Estimated by a model fitted to DFT

With ML-HSE06, we obtain for Ga on In's site next to a vacancy of O in bixbyite In2O3 [Ia-3] a pairing energy (> 0 is attractive) for neutral defects of 0.41 eV.

With ML-estimated HSE06, we obtain for a substitutional molybdenum impurity at the aluminum site neighboring an interstitial copper atom in theta-aluminum(III) oxide (remark: shallow levels aren't counted) a charge-state transition level (+1/+2) referenced to the VBM of 3.08 eV.

With estimated HSE06, we obtain for a substitutional lithium impurity at the magnesium site neighboring a substitutional nitrogen impurity at the oxygen site in rock-salt magnesium monoxide (remark: shallow levels aren't counted) a charge-state transition level (−2/−1) referenced to the VBM of 3.29 eV.

With surrogate HSE06, we obtain for diffusion of interstitial manganese in zinc-blende cadmium(II) telluride (q=+1) a migration barrier of 0.5 eV.

Calculations on diffusion of interstitial sulfur in diamond-cubic carbon (q=+2) with ML-r2SCAN yield a migration barrier of 2.88 eV.

With estimated HSE06, we obtain for a substitutional chlorine impurity at the oxygen site neighboring an interstitial hydrogen atom in zircon-type hafnium(IV) silicate (remark: shallow levels aren't counted) a charge-state transition level (0/+2) referenced to the VBM of 4.25 eV.

With estimated HSE06, we obtain for substitutional aluminum neighboring substitutional indium in diamond-cubic germanium a pairing energy (> 0 is attractive) for neutral defects of -0.12 eV.

Calculations on carbon-vacancy-assisted migration of carbon-site zirconium in 3C-carborundum (q=-2) with surrogate r2SCAN yield a migration barrier of 4.46 eV.

With ML-predicted r2SCAN, we obtain for diffusion of interstitial chromium in rutile tin(IV) oxide (q=+2) a migration barrier of 0.76 eV.

With estimated HSE06, we obtain for a substitutional rhenium impurity at the zinc site neighboring a zinc vacancy in zinc-blende ZnS [F-43m] a pairing energy (> 0 is attractive) for p-type limit, E_F = E_v of 0.23 eV.

Calculations on a substitutional hafnium impurity at the yttrium site neighboring a substitutional sulfur impurity at the oxygen site in cubic yttrium sesquioxide with ML-estimated HSE06 (remark: shallow levels aren't counted) yield a charge-state transition level (+1/+3) referenced to the VBM of 1.43 eV.

With ML-estimated HSE06, we obtain for a substitutional barium impurity at the hafnium site neighboring a substitutional lanthanum impurity at the hafnium site in m-hafnium(IV) oxide a pairing energy (> 0 is attractive) for (Ba_Hf-La_Hf)^{+1} from Ba_Hf^{+1} + La_Hf^{0} of 0.46 eV.

Calculations on a silicon vacancy neighboring an interstitial iron atom in tetragonal ZrSiO4 (zirconium(IV) silicate) [I4_1/amd] with ML-predicted HSE06 yield a pairing energy (> 0 is attractive) for (V_Si-Fe_i)^{0} from V_Si^{-1} + Fe_i^{+1} of 4.64 eV.

Calculations on scandium-vacancy-assisted migration of scandium-site arsenic in bixbyite scandium sesquioxide (q=-1) with surrogate HSE06 yield a migration barrier of 2.58 eV.

With ML-predicted HSE06, we obtain for a substitutional aluminum impurity at the zinc site neighboring zinc on the gallium site in monoclinic InGaZnO4 (indium gallium zinc oxide) [P2/m] (an ordered alloy) a pairing energy (> 0 is attractive) for (Al_Zn-Zn_Ga)^{+1} from Al_Zn^{+1} + Zn_Ga^{0} of 0.1 eV.

With ML-predicted HSE06, we obtain for a substitutional carbon impurity at the oxygen site neighboring an interstitial sodium atom in beta-gallium sesquioxide [C2/m] a pairing energy (> 0 is attractive) for (C_O-Na_i)^{-1} from C_O^{-2} + Na_i^{+1} of 1.07 eV.

Calculations on Ga on W's site next to Lu on W's site in 2H-WS2 [P63/mmc] with ML-predicted HSE06 (remark: shallow levels aren't counted) yield a charge-state transition level (−3/−2) referenced to the VBM of 1.07 eV.

With ML-HSE06, we obtain for a substitutional iron impurity at the boron site neighboring a substitutional oxygen impurity at the arsenic site in zinc-blende boron monoarsenide (remark: shallow levels aren't counted) a charge-state transition level (+1/+2) referenced to the VBM of 0.01 eV.

Calculations on C on Si's site next to Cd on Si's site in α-quartz SiO2 [P3221] with ML-HSE06 yield a pairing energy (> 0 is attractive) for (C_Si-Cd_Si)^{-1} from C_Si^{0} + Cd_Si^{-1} of 1.24 eV.

Calculations on a substitutional indium impurity at the zinc site neighboring an interstitial manganese atom in wurtzite zinc monoxide [P6_3mc] with ML-estimated HSE06 (remark: shallow levels aren't counted) yield a charge-state transition level (0/+1) referenced to the VBM of 2.48 eV.

Calculations on C on N's site next to Zr on B's site in h-BN [P63/mmc] with ML-predicted HSE06 yield a pairing energy (> 0 is attractive) for (C_N-Zr_B)^{+1} from C_N^{0} + Zr_B^{+1} of 0.16 eV.

Calculations on a substitutional germanium impurity at the zirconium site neighboring a substitutional antimony impurity at the hafnium site in monoclinic HfZrO4 (hafnium zirconate) [Pc] (an ordered alloy) with ML-estimated HSE06 (remark: shallow levels aren't counted) yield a charge-state transition level (−1/+1) referenced to the VBM of 3.89 eV.

Calculations on diffusion of interstitial nitrogen in garnet Y3Al5O12 (q=-3) with ML-predicted HSE06 yield a migration barrier of 1.47 eV.

Calculations on diffusion of interstitial bismuth in α-quartz germanium(IV) oxide (q=-1) with estimated r2SCAN yield a migration barrier of 0.96 eV.

With ML-HSE06, we obtain for a substitutional boron impurity at the indium site neighboring a substitutional carbon impurity at the phosphorus site in ZB indium monophosphide a pairing energy (> 0 is attractive) for (B_In-C_P)^{+2} from B_In^{0} + C_P^{-1} + 3 h⁺ of -0.1 eV.

With ML-estimated HSE06, we obtain for O on N's site next to Sb on Si's site in Si2N2O [Cmc21] (remark: shallow levels aren't counted) a charge-state transition level (0/+2) referenced to the VBM of 2.07 eV.

With estimated r2SCAN, we obtain for diffusion of interstitial nitrogen in zinc-blende gallium monophosphide (q=-1) a migration barrier of 1.5 eV.

With ML-predicted HSE06, we obtain for an interstitial hydrogen atom neighboring an interstitial lithium atom in beta-trisilicon tetranitride a pairing energy (> 0 is attractive) for neutral defects of 3.85 eV.

With ML-HSE06, we obtain for a substitutional potassium impurity at the aluminum site neighboring a substitutional yttrium impurity at the aluminum site in w-aluminium nitride a pairing energy (> 0 is attractive) for neutral defects of 0.3 eV.

With ML-HSE06, we obtain for interstitial Ni next to interstitial O in diamond cubic Si [Fd-3m] a pairing energy (> 0 is attractive) for (Ni_i-O_i)^{0} from Ni_i^{0} + O_i^{0} of 0.36 eV.

With ML-HSE06, we obtain for a substitutional iron impurity at the zirconium site neighboring a substitutional silicon impurity at the zirconium site in monoclinic zirconium(IV) oxide [P2_1/c] a pairing energy (> 0 is attractive) for (Fe_Zr-Si_Zr)^{-2} from Fe_Zr^{-2} + Si_Zr^{0} of 0.4 eV.

Calculations on Mg on Si's site next to P on Si's site in zinc-blende SiGe [F-43m] (an ordered alloy) with estimated HSE06 yield a pairing energy (> 0 is attractive) for (Mg_Si-P_Si)^{0} from Mg_Si^{-1} + P_Si^{+1} of 0.44 eV.